Estimates for ideal, clean interfaces

B2O3 (01−11)/TiN (001) interface by estimated r2SCAN+rVV10 (remark: this method failed a lab check: a work of adhesion's change between two substrates) -> work of separation 0.83 J/m²
monoclinic Ba2ZnO3 (001) with a tetragonal SrNb4O6 (001) overlayer by estimated r2SCAN+rVV10 (remark: this method failed a lab check: work of separation) -> work of separation 1.28 J/m²
rhombohedral SbI3 (0001) with a rhombohedral RbSmO2 (0001) overlayer by estimated r2SCAN+rVV10 -> work of separation 0.33 J/m²
P63/mcm Ti5Si3(10-11) on P-3m1 Sc2C(0001) by estimated r2SCAN+rVV10 -> work of separation 2.69 J/m²
trigonal Sc2C (01-11) with an AlB2-type ThNi2 (10-10) overlayer by estimated r2SCAN+rVV10 -> work of separation 3.43 J/m²
TaN (10-10) [P-6m2] with an orthorhombic PtSi (100) overlayer by estimated r2SCAN+rVV10 -> work of separation 1.89 J/m²
hexagonal Zn (0001) with a monoclinic NbSe3 (10-1) overlayer by estimated r2SCAN+rVV10 -> work of separation 0.43 J/m²
orthorhombic KO (111) with a hexagonal MnSb (10-11) overlayer by estimated r2SCAN+rVV10 (remark: this method failed a lab check: work of separation) -> work of separation 0.57 J/m²
hexagonal ZnS (0001)A with a cubic Si (111) overlayer by estimated r2SCAN+rVV10 -> work of separation 1.53 J/m²
Li(110) on TaN-ended TaN(11−21) (ε-TaN structure) by estimated r2SCAN+rVV10 (remark: this method has passed no lab check, and failed one on pairs that react) -> work of separation 2.18 J/m²
tetragonal Pd4S (100) with a tetragonal HfH2 (101) overlayer by estimated r2SCAN+rVV10 -> work of separation 3.42 J/m²
P213 ZrOS(100) on P4/nmm LaCuOSe(102) by estimated r2SCAN+rVV10 -> work of separation 1.37 J/m²
Fm-3m HfB12(111) on Fm-3m PtSn2(111) by estimated r2SCAN+rVV10 -> work of separation 1.72 J/m²
hcp Er (0001) with a fcc Al (111) overlayer by estimated r2SCAN+rVV10 -> work of separation 2.71 J/m²
cubic BaF2 (110) with an orthorhombic BaPdS2 (110) overlayer by estimated r2SCAN+rVV10 -> work of separation 0.6 J/m²
monoclinic As2Te3 (201) with a cubic Cu3Au (100) overlayer by estimated r2SCAN+rVV10 (remark: this method failed a lab check: work of separation) -> work of separation 1.51 J/m²
monoclinic Pb2O3 (10-1) with a rhombohedral ZrCl2 (0001) overlayer by estimated r2SCAN+rVV10 -> work of separation 0.31 J/m²
cubic LiBr (110) with a C49 ZrSi2 (010) overlayer by estimated r2SCAN+rVV10 (remark: this method failed a lab check: work of separation) -> work of separation 0.72 J/m²
TaN-ended tungsten carbide-structured TaN (10−11)/Al (001) interface by estimated r2SCAN+rVV10 (remark: this method has passed no lab check, and failed one on pairs that react) -> work of separation 3.03 J/m²
I4/mcm Hf2Si(211) on Pm-3m ThRh3(100) by estimated r2SCAN+rVV10 -> work of separation 5.57 J/m²
cubic Ti2C (111) with a hexagonal Mg (10-11) overlayer by estimated r2SCAN+rVV10 -> work of separation 2.67 J/m²
cubic YPd3 (100) with a CsCl-type TbZn (100) overlayer by estimated r2SCAN+rVV10 -> work of separation 3.81 J/m²
L12 ThRh3 (111) with a 1T-PtTe2 (0001) overlayer by estimated r2SCAN+rVV10 -> work of separation 2.06 J/m²
monoclinic AlGa3N4 (010) [wurtzite (11-20)] with a tetragonal Ti5Te4 (100) overlayer by estimated r2SCAN+rVV10 (remark: this method failed a lab check: work of separation) -> work of separation 0.47 J/m²